triclinic Ba₂HfPdO₆ (space group P1, No. 1) was studied in ML-r²SCAN shifted to the HSE06 gap, where its Abbe value equals 11.4.
monoclinic Y₂ZnReSiRu (space group Pm, No. 6) was studied in ML-r²SCAN, where its reflectance (λ = 550 nm) equals 52.4 %.
Within ML-r²SCAN, MnZn13Sn2Pt16 (space group P-31m) is found to have an opaque-surface solar absorptance α_sol of 35.1 %.
trigonal Sr₃TeS₂ (space group P3̄m1, No. 164) was studied in ML-r²SCAN+rVV10, where its hole DOS effective mass equals 1.40 m_e.
an Ir(110) [Fm3̄m]/AlBe(110) [Pm3̄m] stack was studied in ML-r²SCAN+rVV10, where its minimum interfacial distance equals 2.34 Å.
Within ML-r²SCAN, orthorhombic In₂CuN (space group Cmcm, No. 63) is found to have a resistivity–mean free path product along the best axis of 15.5 ×10⁻¹⁶ Ω m².
Within ML-r²SCAN shifted to the HSE06 gap, K2CaGe4O11 (space group P-1) is found to have an ideal solar conversion efficiency of a 0.5 micron thick PV cell without phonon-assisted absorption of 0.0 %.
Within ML-HSE06+SOC, In0.9375Ga0.0625As0.375P0.625/In0.3125Ga0.6875As on GaSb(001) is found to have a predicted band gap Eg of In₀.₃₁₂₅Ga₀.₆₈₇₅As of 0.255 eV.
Within ML-r²SCAN, tetragonal Pd₄Co₄Mg (space group I4/mmm, No. 139) is found to have an unscreened Drude plasma energy of 5.31 eV.
Within ML-r²SCAN, tetragonal Pd₁₂ZnBi₃ (space group P4/mmm, No. 123) is found to have a resistivity–mean free path product along the best axis of 30.8 ×10⁻¹⁶ Ω m².
orthorhombic La₂IrPtSn₄ (space group Amm2, No. 38) was studied in ML-r²SCAN, where its average imaginary part of the interband relative permittivity (800–2500 nm) equals 23.4.
Within ML-r²SCAN+SOC, C2H4PdPF (space group P-1) is found to have a CB spin splitting of 0.0 meV.